About these data: all values are estimated by a machine-learned model of the named method and are neither calculated nor measured. Some random noise has been added.

Turning to the Ni interstitial at an interface site in the Ca (fcc)/Si(110) stack (remark: an idealized interface), the ML-r2SCAN interfacial segregation energy (energy at the preferred interface site, taking the semiconductor interior as zero) amounts to -1.5 eV.
Within the ML-r2SCAN approximation, the segregation energy (negative when the best interface site is more stable than a site inside the semiconductor) for the Li interstitial sitting between the LaZn film and the SiGe(110) surface (remark: an idealized interface) takes the value -0.9 eV.
ML-r2SCAN puts the interface segregation energy (lowest-energy interface site minus semiconductor bulk site) for Se on the Si sublattice at the plane of contact between LaCu2 and Si(001) (remark: an idealized interface) at -3.1 eV.
Method: ML-r2SCAN; property: bulk-to-interface segregation energy; structure: substitutional Ga on the Ge site at the plane of contact between amorphous TiO2 and Ge(001) (remark: an idealized interface; a learned potential made the glass); value: -0.4 eV.
ML-r2SCAN puts the energy of segregation (dopant at the optimal interface site minus dopant in the semiconductor) for the Ti interstitial at the boundary between Ge(111) and a film of TaNi2 (remark: an idealized interface) at -3.13 eV.
Estimated interfacial segregation energy for one S atom in an interstitial position at an interface site in the Hf4CuSi4/Si(110) stack (remark: an idealized interface) (ML-r2SCAN): about -2.6 eV.
This section concerns interstitial B at the interface between TaB and SiGe(110) (remark: an idealized interface), whose best-site segregation energy in ML-r2SCAN is about -3.00 eV.
For interstitial Li at the NiGe/Si(001) interface (remark: an idealized interface), we find the ML-r2SCAN energy of segregation (dopant at the optimal interface site minus dopant in the semiconductor) to be -0.72 eV.
Density functional theory with ML-r2SCAN puts the interface segregation energy (referenced to the dopant inside the semiconductor, negative if the best interface site attracts it) for the Mn_i defect at the Zr5Ge3/Si(110) interface (remark: an idealized interface) at -2.17 eV.
The ML-r2SCAN result for the interface segregation energy (lowest-energy interface site minus semiconductor bulk site) of substitutional Zn at the interface between Ni and Si(001) (remark: an idealized interface) is -1.94 eV.
ML-r2SCAN | one Sc atom in an interstitial position in the interfacial region of amorphous Si0.9Ge0.1O2/Si(001) (remark: an idealized interface; a learned potential made the glass) | segregation energy per dopant atom | -3.30 eV
The predicted dopant segregation energy (best interface site relative to the semiconductor interior, negative if the interface is preferred) for Ni3Si on SiGe(001) with the C-on-Si substitution at the interface (remark: an idealized interface), using ML-r2SCAN, is -0.29 eV.
The ML-r2SCAN data give the dopant segregation energy (positive if the dopant prefers the semiconductor interior to every interface site) for Mo at an interstitial site located at the SiGe3(001)/amorphous Ta0.8Zr0.2O2.4 boundary (remark: an idealized interface; a learned potential made the glass) as about -0.8 eV.
Applied to an interface between La5Si3 and Si(001) containing an interstitial Ti atom (remark: an idealized interface), ML-r2SCAN gives the segregation energy (best interface site versus semiconductor bulk, negative values favour pile-up) as -1.16 eV.
System: an extra Na atom between lattice sites sitting between the Sn film and the SiGe(001) surface (remark: an idealized interface); functional: ML-r2SCAN; interface segregation energy (referenced to the dopant inside the semiconductor, negative if the best interface site attracts it): -1.93 eV.
With ML-r2SCAN, the interfacial dopant segregation energy for a single Nb interstitial at the SiGe(110) face beneath a layer of Pd (remark: an idealized interface) is -2.1 eV.
Entry for a single Cu interstitial at the Ge(111) face beneath a layer of Y3Si5 (remark: an idealized interface): ML-r2SCAN interfacial segregation energy (energy at the preferred interface site, taking the semiconductor interior as zero) = about -0.99 eV.
ML-r2SCAN segregation energy (best interface site versus semiconductor bulk, negative values favour pile-up) for the Co_i defect at an interface site in the NbAu2/Si(001) stack (remark: an idealized interface): -1.1 eV.
